Surrogate-model predictions

Formula & Space group & System & Method & Remark & Result \\
\hline
C & Fd-3m & Ti migration by the interstitial mechanism, diamond-cubic, charge +2 & ML-predicted r2SCAN & - & migration barrier 2.22 eV \\
monoclinic HfO2 & - & La-on-Hf substitution and Li substituting for Hf on neighbouring sites & ML-estimated HSE06 & - & fixed-charge binding energy (q = -2) 0.87 eV \\
β-Si3N4 & - & interstitial As [+3] & surrogate r2SCAN & - & activation energy for migration 0.36 eV \\
4H-SiC & P63mc & interstitial Si atom paired with an extra Li atom between lattice sites at nearest-neighbour distance & ML-HSE06 & shallow levels aren't counted & transition level for +3/+2 relative to the VBM 1.16 eV \\
germanium & - & V_Ge-Cr_i pair & estimated HSE06 & shallow levels aren't counted & depth of the -1/-2 level below the CBM 0.22 eV \\
zinc-blende GaP & - & one Co atom in an interstitial position and an extra Co atom between lattice sites side by side & ML-HSE06 & shallow levels aren't counted & +1/0 transition level relative to the CBM (downward) 0.74 eV \\
zinc-blende GaAs & - & vacancy-assisted Li on Ga sites (with V_Ga) in the -5 charge state & estimated r2SCAN & - & rate-limiting migration barrier 1.82 eV \\
theta-Al2O3 & C2/m & Be_Al-Sc_Al pair & surrogate HSE06 & - & neutral complex dissociation energy 0.15 eV \\
Hf0.5Zr0.5O2 in hafnia's polar orthorhombic form, with Hf and Zr in alternate (001) planes & - & Ta on Zr's site next to W on Zr's site & ML-HSE06 & - & binding energy (positive if they attract) (Ta_Zr(+1) + W_Zr(+1) → Ta_Zr–W_Zr(+2)) 0.03 eV \\
ceria (CeO2) & - & nearest-neighbor pair of interstitial F and substitutional Y on the Ce sublattice & ML-predicted HSE06 & shallow levels aren't counted & energy of the 0/-1 transition above the valence band top 1.19 eV \\
monoclinic ZrO2 & - & nearest-neighbor pair of a H interstitial and Sn replacing a Zr atom & ML-HSE06 & - & energy lowering upon pairing, Sn_Zr(0) + H_i(+1) → Sn_Zr–H_i(+1) 0.15 eV \\
YOF & R-3m & platinum migration by the interstitial mechanism, rhombohedral, charge +2 & ML-r2SCAN & - & migration barrier 2.04 eV \\
wurtzite GaN & - & complex of one O atom in place of a host N atom and N at a site normally held by Ga at nearest-neighbour separation & estimated HSE06 & shallow levels aren't counted & +1/0 transition level relative to the CBM (downward) 1.22 eV \\
CuAu-I ordered InGaAs2 & - & nearest-neighbour configuration of B substituting for In and one Ag atom in place of a host In atom, an ordered alloy & estimated HSE06 & shallow levels aren't counted & thermodynamic charge transition level (0/-1) from the valence band 0.1 eV \\
beta-Ga2O3 & C2/m & complex of a vacant O site and interstitial N & ML-HSE06 & - & pair binding energy for a Fermi level at the conduction band's bottom 1.18 eV \\
wurtzite AlN & - & V_Al defect in the first coordination shell of substitutional Se on the N site & ML-estimated HSE06 & shallow levels aren't counted & energy of the +3/+2 transition below the conduction band bottom 5.53 eV \\
HfSiO4 & I41/amd & complex of a single Hf vacancy and the Cd_Si substitutional defect at nearest-neighbour separation & ML-HSE06 & shallow levels aren't counted & transition level above valence band (-4/-6) 3.04 eV \\
fluorite CaF2 & - & V_Ca defect immediately neighbouring Sr substituting for Ca & estimated HSE06 & shallow levels aren't counted & energy of the +1/0 transition above the valence band top 1.1 eV \\
bulk 2H-WSe2 & - & diffusing Cr interstitials, q = +3 & ML-r2SCAN & - & migration barrier 1.3 eV \\
tetragonal SrTiO3 & - & Se_O-V_Ti complex & ML-HSE06 & - & energy lowering upon pairing, Se_O(0) + v_Ti(-4) → Se_O–v_Ti(-4) 0.93 eV \\
h-BN & - & complex of Cd at a B site and substitutional In on the B sublattice & surrogate HSE06 & shallow levels aren't counted & -1/-2 level, VBM-referenced 5.55 eV \\
wurtzite BeO & - & As substituting Be and migrating via a Be vacancy [+1] & ML-estimated HSE06 & - & energy barrier for diffusion (excluding formation) 2.71 eV \\
InGaZnO4 & P2/m & Sb on Ga's site next to Sr on Ga's site, an ordered alloy & ML-HSE06 & - & equilibrium binding energy at the conduction band's bottom 0.72 eV \\
SiO2 & P3221 & Ba interstitial, q = +2, α-quartz & estimated r2SCAN & - & hopping barrier for long-range diffusion 0.46 eV \\